Note: every value here is a machine-learned estimate of the named method's result; none was calculated or measured. Some random noise has been added.

As for the Cu3Au (111)/Al-terminated Ti2AlN (0001) (211 MAX structure) boundary decorated with Cl at a dose of 2.0e14 cm^-2 (remark: not checked against measurements), the work of separation (relaxed separated slabs minus the joined interface, per unit area, with the impurity on its preferred side) with surrogate DFT-r2SCAN comes out at about 1.4 J m-2.
Question: For the Co_i defect sitting between the Sc2Pt film and the Si (001) surface (remark: an idealized interface), what is the segregation energy (negative when the best interface site is more stable than a site inside the semiconductor) in surrogate DFT-r2SCAN? Answer: -1.95 eV.
We report the surrogate DFT-r2SCAN segregation energy per atom (most stable interface position minus a position inside the semiconductor) for the ZrAg (relaxed from COD 1509569)/Si (001) interface with one Zn atom in an interstitial position (remark: an idealized interface) as about -2.8 eV.
For a system consisting of an extra Pt atom between lattice sites trapped by the Si2V complex in α-Ge, the surrogate DFT-HSE06 interstitial detachment energy (cost of moving the added interstitial far from the cluster, all species neutral) is 4.5 eV.
With exchange and correlation described by surrogate DFT-HSE06, the Eb (isolated defects minus complex) for neutral pair from neutral constituents for a vacancy of Sn next to interstitial Nb in alpha-SnO (P4/nmm) is 2.5 eV.
For the Cr-Fe pair (Cr(Ge)–Fe(i)) in zinc-blende SiGe (atomically ordered alloy), we find the surrogate DFT-HSE06 binding energy (positive if they attract) (between neutral defects) to be 2.1 eV.
Next is a Li–Mn defect pair (Li_i–Mn_B) in hexagonal boron nitride, where surrogate DFT-HSE06 puts the association energy (neutral pair from neutral constituents, positive = bound) at about 1.8 eV.
For a single Be atom replacing Ge where HfSi2 meets Ge (001) (remark: an idealized interface), the interface segregation energy (lowest-energy interface site minus semiconductor bulk site) expected from surrogate DFT-r2SCAN is -1.19 eV.
This section concerns a niobium interstitial complexed with a hydrogen interstitial in gallium nitride, whose Eb for neutral defects (energy released on pairing) in surrogate DFT-HSE06 is 1.9 eV.
If surrogate DFT-r2SCAN is used for Mg occupying one Si site at an interface site in the Ni3Si/SiGe (001) stack (remark: an idealized interface), the resulting interface segregation energy is about -2.2 eV.
Turning to Nb at an interstitial site at the boundary between SiGe (110) and a film of TaB2 (remark: an idealized interface), the surrogate DFT-r2SCAN segregation energy (negative when the best interface site is more stable than a site inside the semiconductor) amounts to -2.44 eV.
Checked the surrogate DFT-HSE06 pair binding energy (energy released on pairing) for neutral pair from neutral constituents for Cd_Be–Pd_i in wurtzite beryllium oxide and got about 1.3 eV.
The table lists the surrogate DFT-r2SCAN bulk-to-interface segregation energy for a single Zr interstitial placed at the Nb-on-Si (110) interface (remark: an idealized interface) as -2.63 eV.
Surrogate DFT-HSE06 E_bind for neutral pair from neutral constituents (positive if bound) for the Sn-Ru pair (Sn_Mo–Ru_Mo) in molybdenite (MoS₂) (P6₃/mmc): 0.81 eV.
Note that the surrogate r²SCAN+rVV10 relaxed separation work for Ag (001) in contact with BeAl2O4 (100) (olivine structure) across an interface containing a sheet density of 1.0e15 S atoms per cm² (remark: this method failed a lab check: a work of adhesion's change between two substrates) is about 0.82 J m-2.
The surrogate DFT-HSE06 prediction for the pair binding energy (isolated defects minus complex) for neutral defects of the sodium–niobium complex (Na_i–Nb_W) in 2H-WS2 (P63/mmc) is 1.81 eV.
Estimated work of separation (relaxed separated slabs minus the joined interface, per unit area, with the impurity on its preferred side) for the Al3Sc (111)/B-terminated HfB2 (0001) (aluminium diboride structure) boundary decorated with 5.4 O atoms per square nanometre (remark: this method has passed no lab check, and failed one on pairs that react) (surrogate r²SCAN+rVV10): about 1.97 J m-2.
